Calculated results with some random noise added

HfO2 (Pca21), N substituting for O paired with Sc on the Hf site; approximate HSE06; location of ε(+3/+2) above the valence band edge 2.14 eV